Machine-learning estimates, not calculations

4H-SiC, chlorine–iron complex (Cl_C–Fe_i) by estimated HSE06 -> E_bind (n-type limit, EF = Ec, positive = bound) 1.06 eV
GaN, lanthanum–lithium complex (LaGa–LiGa) by ML-predicted HSE06 -> E_bind (La_Ga^0 + Li_Ga^1- -> (La_Ga-Li_Ga)^1-, positive = bound) 0.63 eV
monoclinic HfO2 [P21/c], N on O's site next to Sc on Hf's site by ML-estimated HSE06 -> E_bind (neutral pair from neutral constituents, positive = bound) 1.64 eV
ZrO2 [#14], V_O-mediated I_O diffusion, monoclinic, -1 charge state by ML-r²SCAN -> migration barrier 3.11 eV
hexagonal La2O3 [#164], scandium–vacancy complex (ScLa–VO) by surrogate HSE06 (remark: shallow levels aren't counted) -> transition level ε(2-/0) measured down from the CBM 0.31 eV
bixbyite In2O3 [#206], boron–tungsten complex (BIn–WIn) by surrogate HSE06 -> E_bind (B_In^0 + W_In^3+ -> (B_In-W_In)^3+, positive = bound) 0.6 eV
AlN, nitrogen–sodium complex (NAl–NaAl) by surrogate HSE06 (remark: shallow levels aren't counted) -> transition level ε(3-/2-) measured from the VBM 4.2 eV
ZnS [#216], V_Zn-mediated Ti_Zn diffusion, zinc-blende, neutral by surrogate r²SCAN -> migration barrier 1.5 eV
Si, bismuth–lithium complex (Bi_Si–Li_i) by estimated HSE06 -> E_bind (neutral pair from neutral constituents, positive = bound) 0.18 eV
beta-Ga2O3, molybdenum–sulfur complex (MoGa–SO) by estimated HSE06 (remark: shallow levels aren't counted) -> transition level ε(5+/6+) measured down from the CBM 3.7 eV
Ge, arsenic–selenium complex (AsGe–SeGe) by estimated HSE06 -> E_bind (As_Ge^1+ + Se_Ge^2+ + e⁻ -> (As_Ge-Se_Ge)^2+, positive = bound) -0.09 eV
ZnTe [F-43m], Ta migration by the interstitial mechanism, zinc-blende, charge +3 by surrogate r²SCAN -> migration barrier 1.44 eV
alpha-quartz SiO2, silver–aluminum complex (AgSi–AlSi) by ML-estimated HSE06 -> E_bind (Ag_Si^3- + Al_Si^1- -> (Ag_Si-Al_Si)^4-, positive = bound) -2.16 eV
Cu2O [Pn-3m], F on O's site next to N on O's site by ML-predicted HSE06 (remark: shallow levels aren't counted) -> transition level ε(2-/0) measured from the VBM 1.42 eV
TaN [P-6m2], Au migration by the vacancy mechanism, WC-type, on N's site, paired with a vacancy of N by surrogate r²SCAN -> migration barrier 4.44 eV
BN [F-43m], Cl on N's site next to Si on B's site by ML-estimated HSE06 -> E_bind (Cl_N^0 + Si_B^0 -> (Cl_N-Si_B)^0, positive = bound) 1.85 eV
GaAs, tungsten–lithium complex (W_Ga–Li_i) by surrogate HSE06 -> E_bind (W_Ga^1- + Li_i^1+ -> (W_Ga-Li_i)^0, positive = bound) 0.57 eV
InGaZnO4 [P2/m], Ca on Ga's site next to Cd on Zn's site, an ordered alloy by ML-estimated HSE06 (remark: shallow levels aren't counted) -> transition level ε(1-/0) measured down from the CBM 2.34 eV
2H-WSe2 [P63/mmc], Na on W's site next to Si on W's site by ML-estimated HSE06 (remark: shallow levels aren't counted) -> transition level ε(1-/0) measured down from the CBM 1.13 eV
ZrSiO4 [I41/amd], S on O's site next to interstitial Fe by ML-estimated HSE06 (remark: shallow levels aren't counted) -> acceptor ionization energy (1-/0) 6.07 eV
anatase TiO2, nitrogen–nitrogen complex (N_O–N_i) by ML-predicted HSE06 -> E_bind (neutral pair from neutral constituents, positive = bound) 1.74 eV
alpha-SnO [#129], gallium–lanthanum complex (GaO–LaSn) by ML-predicted HSE06 -> E_bind (Ga_O^1+ + La_Sn^1- -> (Ga_O-La_Sn)^0, positive = bound) 0.83 eV
cubic BAs [F-43m], Ba on B's site next to interstitial F by ML-HSE06 -> E_bind (Ba_B^0 + F_i^1+ -> (Ba_B-F_i)^1+, positive = bound) 1.39 eV
ZrHfO4 [#7], beryllium–sulfur complex (BeZr–SO), modeled as an ordered alloy by ML-predicted HSE06 (remark: shallow levels aren't counted) -> transition level ε(2-/0) measured from the VBM 2.77 eV